Y2MoN4 (P21/m)
functional: ML-DFT (r2SCAN)
electron effective mass: 1.03 m_0

SnB2O4 (110) (Ama2, no. 40), from the bulk band edges
functional: ML-hybrid DFT (HSE06)
valence band maximum below the vacuum level: 6.78 eV

Tl2ZrI4Br2 (C2/m, no. 12)
functional: ML-r²SCAN+rVV10
predicted band gap: 2.00 eV

Rb3TlP2O8 (P-3m1)
functional: ML-DFT (r2SCAN)
mh: 4.0 m_0

bcc Ta (110)/monoclinic HgCdO2 (100)
functional: ML-r²SCAN+rVV10 with HSE06 band edges
remark: this method failed a lab check
electron barrier height: -0.04 eV

Fe6NiRh (Cmmm), (010) surface
functional: ML-DFT (r2SCAN)
surface formation energy: 2.39 J m-2

cubic BaSe (100) covered by cubic Fe (110), lattice match 2
functional: ML-r²SCAN+rVV10
remark: this method failed a lab check
work per unit area to separate the interface into two free surfaces: 1.10 J m-2

BaGa2Ti2O8 (C222_1, no. 20), tungsten replacing gallium (W_Ga)
functional: ML-hybrid DFT (HSE06)
remark: further charges may be stable
E(0/1-) - E_VBM: 4.85 eV

Li2NiBr4 (Cmmm, no. 65), nickel interstitial (Ni_i)
functional: ML-r²SCAN with HSE06 band edges
remark: further charges may be stable
E(1+/0) - E_VBM: 2.51 eV

Fe (P63/mmc), dilute Ti solute
functional: ML-DFT (r2SCAN)
E_sol relative to the pure solute element: -0.54 eV

GaAs/Al0.0625Ga0.9375As on In0.9375Ga0.0625P(001)
functional: ML-HSE06 with spin–orbit coupling
remark: this method failed a lab check
conduction band offset ΔEc (positive if lower in GaAs): 0.04 eV

ZnFeAl4O8 (F-43m, no. 216)
functional: ML-r²SCAN+U
bulk modulus B: 209 GPa